Values estimated by a neural network (not calculations):

ML-r2SCAN+rVV10 predicts that the Ta-terminated Ta2N (0001)/Tl (0001) interface (remark: this method failed a lab check) has a reversible work per unit area to separate the interface into two free surfaces of 2.40 J/m2. ML-r2SCAN+rVV10 predicts that the HfSi (210)/Tl (0001) interface (remark: this method failed a lab check) has a reversible work per unit area to separate the interface into two free surfaces of 1.27 J/m2.